Surrogate-model predictions

Formula & Theory & Remark & Separation work [J/m²] \\
\hline
Rb$_2$SnCl$_6$(111)/CdBr$_2$(0001) interface & ML-r2SCAN+rVV10 & - & 0.2 \\
PdGe(011)/CoAl(100) interface & ML-r2SCAN+rVV10 & - & 3.8 \\
Ag(110)/LaPt$_2$(110) interface & ML-r2SCAN+rVV10 & - & 2.1 \\
KCl(110)/FeSe$_2$(101) interface & ML-r2SCAN+rVV10 & - & 0.3 \\
VN(100)/K$_3$As(10-11) interface & ML-r2SCAN+rVV10 & this method failed a lab check: work of separation & 0.5 \\
Pt$_3$Ge$_2$(001)/Cs$_2$O(0001) interface & ML-r2SCAN+rVV10 & this method failed a lab check: work of separation & 0.5 \\
Li$_2$Te(111)/InP(110) interface & ML-r2SCAN+rVV10 & - & 0.5 \\
DyH$_2$(110)/Hf$_3$Ge$_2$(110) interface & ML-r2SCAN+rVV10 & - & 2.5 \\
Pm-3m YZn(100) on P4/nmm CuMnAs(001) & ML-r2SCAN+rVV10 & - & 3.2 \\
YGa$_2$(10-11)/TlBr(110) interface & ML-r2SCAN+rVV10 & this method failed a lab check: work of separation & 0.8 \\
LaRu$_2$(110)/YGe$_3$(010) interface & ML-r2SCAN+rVV10 & - & 3.6 \\
Ba$_3$SnO(110)/K$_2$SO$_4$(001) interface & ML-r2SCAN+rVV10 & this method failed a lab check: work of separation & 0.9 \\
P-3m1 PdTe2(0001) on Pnma SrY2O4(001) & ML-r2SCAN+rVV10 & this method failed a lab check: work of separation & 0.6 \\
Ni$_3$Si(100)/BiOF(001) interface & ML-r2SCAN+rVV10 & this method failed a lab check: work of separation & 1.1 \\
NbC(100)/Y$_2$C$_3$(100) interface & ML-r2SCAN+rVV10 & - & 1.7 \\
P63mc Ru7B3(10-10) on P63/mmc AlTi4N3(0001) & ML-r2SCAN+rVV10 & - & 5.8 \\
AlInN$_2$(010) [wurtzite (10-10)]/GdTaO$_4$(001) interface & ML-r2SCAN+rVV10 & - & 1.4 \\
YMg(100)/Pt$_3$Si(10-1) interface & ML-r2SCAN+rVV10 & - & 4.1 \\
TaB$_2$(0001)/RbYS$_2$(0001) interface & ML-r2SCAN+rVV10 & this method failed a lab check: work of separation & 0.4 \\
ErMg(111)/Li$_3$Sb(111) interface & ML-r2SCAN+rVV10 & this method failed a lab check: work of separation & 1.3 \\
LaSb(100)/Cs$_2$PbCl$_6$(100) interface & ML-r2SCAN+rVV10 & this method failed a lab check: work of separation & 0.2 \\
I41md NbP(001) on Pmmn RuB2(001) & ML-r2SCAN+rVV10 & - & 4.2 \\
Si(110)/AlInN$_2$(100) [wurtzite (11-20)] interface & ML-r2SCAN+rVV10 & - & 2.5 \\
LaRh(001)/monoclinic MoO$_2$(100) interface & ML-r2SCAN+rVV10 & - & 1.8 \\